Gd4Ru3O12 in P1, triclinic / ML-r2SCAN and HSE06 / electronic polarisability 36.4 Å³ per formula unit
RuSi3O8 in P3221 / ML-r²SCAN / electronic polarisability 15.5 Å³ per formula unit
LaAl3Te6 in P2, monoclinic / ML-HSE06 / electronic polarisability 56.2 Å³ per formula unit
K2Dy2IrO7 in R-3c, rhombohedral / ML-r2SCAN and HSE06 / electronic polarisability 22.1 Å³ per formula unit
Sr9Mg2Mo5N16 in P1, triclinic / ML-HSE06 / electronic polarisability 61.1 Å³ per formula unit
LaGaSi2O7 in C2, monoclinic / ML-HSE06 / electronic polarisability 13.6 Å³ per formula unit
Rb4CuO3 in Cc / ML-r2SCAN+U+rVV10 and HSE06 / electronic polarisability 18.2 Å³ per formula unit
LaMgAlS4 in Imma, orthorhombic / ML-r2SCAN and r2SCAN+rVV10 / electronic polarisability 22.0 Å³ per formula unit
X1-lutetium orthosilicate / ML-r²SCAN / electronic polarisability 10.5 Å³ per formula unit
MnSbO4 in Cmmm, orthorhombic / ML-r2SCAN+U and HSE06 / electronic polarisability 8.6 Å³ per formula unit
Bi6GeSe10 in I4/m, tetragonal / ML-r2SCAN and r2SCAN+rVV10 / electronic polarisability 85 Å³ per formula unit
Ag2MgSnTe4 in I-4, tetragonal / ML-r2SCAN and r2SCAN+rVV10 / electronic polarisability 47.8 Å³ per formula unit
Sr3Ga3Ti2SbO14 in P321 / ML-HSE06 / electronic polarisability 33.8 Å³ per formula unit
Na2PdSiO4 in P3121, trigonal / ML-HSE06 / electronic polarisability 10.0 Å³ per formula unit
Ba3Tl2S6 in C2/c, monoclinic / ML-HSE06 / electronic polarisability 47.2 Å³ per formula unit
Sr2CaUO6 in I4/mmm / ML-HSE06 / electronic polarisability 17.2 Å³ per formula unit
SrLi2F8 in I422, tetragonal / ML-HSE06 / electronic polarisability 10.2 Å³ per formula unit
DySBr in Pmmn, orthorhombic / ML-HSE06 / electronic polarisability 11.1 Å³ per formula unit
RbHTeOF4 in P21 / ML-r²SCAN / electronic polarisability 9.1 Å³ per formula unit
Na5PaO5 in C2/c, monoclinic / ML-r²SCAN / electronic polarisability 15.2 Å³ per formula unit
Hg3In2Se6 in C2 / ML-HSE06 / electronic polarisability 53.2 Å³ per formula unit
YSbS3 in P21/m, monoclinic / ML-r2SCAN and r2SCAN+rVV10 / electronic polarisability 20.5 Å³ per formula unit
BaCaSn2Pt2O10 in P1, triclinic / ML-HSE06 / electronic polarisability 29.1 Å³ per formula unit
MoVOF9 in P21/c, monoclinic / ML-r2SCAN and r2SCAN+rVV10 / electronic polarisability 12.2 Å³ per formula unit